Estimates, from a fitted model

# ML-estimated forbidden gap [eV]; ML-estimated Debye temperature θ_D [K]; ML-estimated coefficient of thermal conductivity [W/(cm K)]; ML-estimated thermal expansion coefficient α [10⁻⁶/K]
Ir0.2Ge0.8O2 2.75 565 0.097 6.2
Rb<sub>2</sub>NbAgS<sub>1.6</sub>Se<sub>2.4</sub> 2.24 153 0.0063 26.6
CoLi<sub>3</sub>O<sub>4</sub> (space group Pmn2<sub>1</sub>, no. 31) 1.52 517 0.054 17.3
Pb0.2Sr0.8SeO4 4.29 316 0.0148 16.5
Hg4SCl6 (space group Imm2) 3.35 120 0.00363 33.3
CaGe<sub>0.15</sub>Si<sub>0.85</sub>O<sub>3</sub> 6.57 571 0.0252 9.6
LaSI0.9Br0.1 3.48 191 0.0083 18.7
Ga<sub>0.99</sub>In<sub>0.01</sub>Sb 0.68 268 0.198 6.4
Ti<sub>0.97</sub>V<sub>0.03</sub>Br<sub>4</sub> 2.63 108 0.0081 30.8
Sr(SiP)3 1.44 390 0.0415 8.2
Rb<sub>0.5</sub>Cs<sub>0.5</sub>Si<sub>2</sub>N<sub>3</sub> 4.96 598 0.075 7.5
Li<sub>3</sub>MoSe<sub>4</sub> 2.12 154 0.0258 24.9
Cs<sub>0.3</sub>Rb<sub>0.7</sub>SnI<sub>3</sub> (space group Pnma, no. 62) 1.67 114 0.00283 33.1
Mn<sub>0.32</sub>Tl<sub>2</sub>Ni<sub>3.68</sub>As<sub>4</sub>O<sub>15</sub> (space group C2/c, no. 15) 2.99 345 0.0269 11.5
K2Ga2.7Sn0.3 0.69 221 0.0111 29.9
Cu<sub>7.92</sub>Ag<sub>0.08</sub>SnS<sub>6</sub> 1.22 267 0.0090 14.4
NCu2O2 1.70 281 0.0356 14.2
SbS<sub>0.99</sub>O<sub>0.01</sub>Br 2.16 162 0.0099 24.3
Sn<sub>0.11</sub>Pb<sub>0.89</sub>Te 0.20 174 0.0159 20.7
FeBeLa<sub>3</sub>S<sub>7</sub> 1.61 282 0.0147 11.6
Sr1.2Ba0.8AuN 0.61 195 0.0093 18.5
AgInGeS4 (space group I-4) 2.59 219 0.0092 7.9
SrCoGe2S4 1.28 295 0.0116 13.5
KO<sub>9</sub>P<sub>3</sub>Sr 7.60 397 0.0130 17.4
KSi<sub>2</sub>P<sub>2.7</sub>As<sub>0.3</sub> 1.67 337 0.0463 14.9
Pd<sub>0.15</sub>Mn<sub>0.85</sub>O 2.28 437 0.0435 10.8
Ar<sub>0.8</sub>P<sub>0.2</sub> 4.66 154 0.0279 35.8
AsBaCuSe3 1.64 201 0.0073 15.6
Cd0.73Hg0.27Se 0.95 169 0.0158 3.1
InNaRb<sub>2</sub>Cl<sub>6</sub> 4.65 205 0.0094 32.6
SrBr<sub>1.96</sub>Cl<sub>0.04</sub> 6.35 177 0.0109 28.4
CuGaS0.8Se1.2 (space group I-42d) 1.98 292 0.0367 9.3